Approximate values from a learned model for real and hypothetical materials (not calculations):

## C32H32ClP4O4Ru2 (I-4)
ML-r2SCAN+rVV10 results
shear modulus: 5.5 GPa

## PaMnGe (C2/m)
ML-r2SCAN, quasi-harmonic to first order results
mean linear thermal expansion at 300 K by r2SCAN: 11.4 10⁻⁶/K

## Ce2Lu2SbS5Br7 (P2/m)
ML-DFT-PBEsol results
bulk modulus: 15.6 GPa

## Pd2AgAu3 (Pm)
ML-DFT (r2SCAN) results
shear modulus: 37.9 GPa

## C8H11Cl2O2PPd (P-1)
ML-r2SCAN+rVV10 results
electron effective mass: 7.9 m_e

## Mn3Te4 bilayer
ML-r2SCAN+rVV10 results
remark: this method failed a lab check
work of separation: 0.505 J/m²

## RbZrO2F (P2_1/m)
ML-DFT (r2SCAN) results
hole mass: 3.7 m_e

## Li3Y7Ge2S8 (R3m)
ML-DFT (r2SCAN) results
shear modulus: 41.9 GPa

## Pt3Cu3B (P3m1), (0001) surface
ML-DFT-PBEsol results
surface energy: 1.55 J/m2

## Ti2Cu3/3C-SiC (001)
ML-r2SCAN with HSE06 band edges results
remark: this method failed a lab check
electron barrier: 0.23 eV

## (201)-oriented Ge2ClF3 surface (P2_13), from the bulk band edges
ML-hybrid DFT (HSE06) results
ionization potential: 7.39 eV

## (100)-oriented pyrochlore Bi2Pt2O7 surface
ML-DFT (r2SCAN) results
surface energy: 1.15 J/m2